Approximate values: calculated results with some random noise added.

The predicted ΔE$_{seg}$ (In$_{0.5}$Al$_{0.5}$P bulk → interface) for F as an interstitial at the interface of In0.5Al0.5P on In0.5Ga0.5P(001) (1.55×10¹⁴ per cm²), using approximate r2SCAN meta-GGA, is -0.02 eV.
Turning to vacancy-mediated Ge diffusion on the Ir sublattice in fcc iridium (Fm-3m, no. 225), the approximate r2SCAN meta-GGA impurity-vacancy binding energy (positive for attraction) amounts to about 0.3 eV.
Based on approximate r²SCAN (VASP, on a learned potential's structure, cutoff ev: 450, mesh ang: 32, semicore: True), the segregation energy per defect for the Mo Σ19(116) GB with co-segregated C (interstitial site 3), S (large-volume substitutional site) and O (small-volume substitutional site) is estimated at about -1.69 eV.
The metastable (0/-) CTL above the VBM obtained with approximate PBE0 for N on O's site in HfZrO4 (Pc, an ordered alloy) is about 1.71 eV.
We consider Al replacing Si adjacent to a H interstitial defect in α-quartz silica (remark: Al_Si–H_i(-2) is lower with its parts further apart), for which the approximate HSE06 hybrid DFT (0/2-) CTL above the VBM is about 6.92 eV.
Within the approximate r2SCAN meta-GGA approximation, the (-/2-) CTL above the VBM for Si replacing B adjacent to a B vacancy in cubic boron arsenide (F-43m, no. 216) takes the value 1.2 eV.
The table lists the approximate HSE06 hybrid DFT (2+/0) CTL above the VBM for a Bi substitutional adjacent to a Bi substitutional in diamond-cubic germanium as 0.87 eV.
For a system consisting of an Y vacancy in cubic yttrium oxide (Ia-3, no. 206) (remark: the host may rearrange around v_Y(+2); the host may rearrange around v_Y(+1); a lower state of v_Y(+2) may be missing), the approximate HSE06 hybrid DFT (2+/+) CTL above the VBM is 0.80 eV.
For the interfacial segregation energy (Si bulk reference) for Tl_Ge or Tl_Si at the Si$_{0.5}$Ge$_{0.5}$/Si(001) interface (1.69×10¹⁴ cm⁻²) (remark: the alloy is an ordered stand-in), the approximate r2SCAN meta-GGA value is -0.23 eV.
For Fe in place of Al or Ga at the interface of AlAs on GaAs(001) (1.56×10¹⁴ per cm²), the approximate r2SCAN meta-GGA change in the band offsets of AlAs relative to GaAs is 0.05 eV.
With approximate r²SCAN+rVV10, the work of separation for the AgMg (110)/RhSi (110) interface is about 2.9 J/m2.
The approximate r²SCAN+rVV10 with HSE06 band edges result for the band offset VBM(Bi$_{12}$SiO$_{20}$) − VBM(C) of cubic C (110) covered by Bi$_{12}$SiO$_{20}$ (110) is about -0.3 eV.
